# A fitted model's guesses

At the ML-r²SCAN+rVV10 with HSE06 band edges level, MoSi2(001) [I4/mmm] on Sb2S3(100) [Pnma] (remark: this method failed a lab check) shows a φBn of 0.63 eV.
According to ML-r²SCAN+rVV10, Al3BSN3 (space group P1) (remark: without LO-TO splitting) has a highest phonon wavenumber at q = 0 (without LO–TO splitting) of 1105 cm⁻¹.
According to ML-r²SCAN, non-crystalline Ge–Si–Te–Se (11 at.% Ge, 4 at.% Si, 74 at.% Te and 11 at.% Se) (remark: a learned potential made the glass) has a static dielectric constant of 25.4.
According to ML-HSE06+SOC, the GaAs1−xSbx (x = 0.75)/HgxMg1−xS (x = 0.6875) interface, (001) orientation, at the in-plane lattice constant of InP (remark: this method failed a lab check) has a ΔEc (Hg0.6875Mg0.3125S relative to GaAs0.25Sb0.75) of -0.85 eV.
At the ML-HSE06+SOC level, the InxGa1−xAs (x = 0.4375)/In0.1875Ga0.8125As0.6875Sb0.3125 interface, (001) orientation, at the in-plane lattice constant of GaAs (remark: this method failed a lab check) shows a ΔEv (In0.4375Ga0.5625As relative to In0.1875Ga0.8125As0.6875Sb0.3125) of -0.39 eV.
At the ML-r²SCAN level, orthorhombic Sn22Ge3Te48Se (space group Pmn21) shows a heat of formation of -0.19 eV atom⁻¹.
At the ML-r²SCAN+rVV10 with HSE06 band edges level, Cr5B3(001) [I4/mcm] on CaSe(100) [Fm-3m] (remark: this method failed a lab check) shows a φBn of 0.30 eV.
According to ML-r²SCAN+rVV10, triclinic C10H8N2O7P2Sn3 (space group P-1) has an effective mass of a hole (m*h) of 3.15 m0.